Estimates from a network trained on simulations for real and hypothetical materials:

ML-r2SCAN run on Mg₄ScLa₅ (space group P4/mmm) finished: longitudinal acoustic velocity = 3.72 km s⁻¹
ML-r2SCAN run on Ga₅Ir₂Rh (space group I222) finished: longitudinal acoustic velocity = 4.58 km s⁻¹
ML-r2SCAN run on In₄MgCuS₈ (space group R3m) finished: longitudinal acoustic velocity = 4.88 km s⁻¹
ML-r2SCAN+rVV10 run on BeZn₂Te₃ (space group Cc) finished: longitudinal acoustic velocity = 4.14 km s⁻¹